- a-Bi<sub>16</sub>S<sub>56</sub>Te<sub>28</sub>: ML-r²SCAN+rVV10 (remark: a learned potential made the glass) formation energy -0.03 eV/atom
- amorphous B<sub>13</sub>Co<sub>72</sub>Fe<sub>15</sub> alloy: ML-DFT (r2SCAN) (remark: a learned potential made the glass) formation energy 0.05 eV/atom